Estimates, from a fitted model

BaCuGe3 (ML-estimated Debye temperature: 298 K)
As a reference point, Mn2.3V0.1Ga has an ML-estimated Debye temperature θ_D of 381 K.
Inset: Cu(NiS)2; ML-estimated Debye temperature = 307 kelvin.
# room-temperature ML-estimated Debye temperature for B2Ir2Ti
value = '250 K'